Properties predicted by machine learning for known or invented materials (not calculations):

compound & space group & method & effective hole mass [m_0] \\
\hline
K4SbRuCl6F4 & P212121 & ML-r²SCAN & 21.9 \\
Y$_2$Se$_5$O$_{13}$ & P4/nmm & ML-r2SCAN+rVV10 & 4.5 \\
cesium rubidium plutonium fluoride (Cs$_9$Rb$_6$Pu$_5$F$_{35}$) & R$\bar{3}$ & ML-r²SCAN & 48 \\
ordered GaSe$_{0.5}$S$_{2.5}$ & P1 & ML-r2SCAN+rVV10 & 1.85 \\
Na$_3$Mg$_6$Pa$_2$P$_7$O$_{30}$ & P1 & ML-r²SCAN & 12.1 \\
SrHfTi2CN6 & Pm & ML-r²SCAN & 1.07 \\
rubidium cadmium zinc fluoride (Rb$_3$CdZn$_2$F$_9$) & P$\bar{3}$m1 & ML-r²SCAN & 1.61 \\
potassium calcium technetium arsenide (KCa$_2$TcAs$_4$) & Pmn2$_1$ & ML-r²SCAN & 1.77 \\
monoclinic OsRbO4 & P21/c & ML-r²SCAN & 27.2 \\
Na3(ClO4)(O2) & P-42m & ML-r²SCAN & 16.2 \\
PuHICl & R3m & ML-r2SCAN+rVV10 & 21.4 \\
ordered Cd$_{0.5}$Zn$_{0.5}$S & Cmmm & ML-r2SCAN+rVV10 & 0.79 \\